Estimates for ideal, clean interfaces

According to ML-estimated r²SCAN+rVV10, a BaAg2(112) (Imma)/Ar(110) (Fm-3m) junction (remark: this method failed a lab check: work of separation) has a work of separation (WoS) of 0.13 J m-2.

According to ML-estimated r²SCAN+rVV10, a LaCd(100) (Pm-3m)/TiSi(110) (Pnma) junction has a work of separation (WoS) of 2.5 J m-2.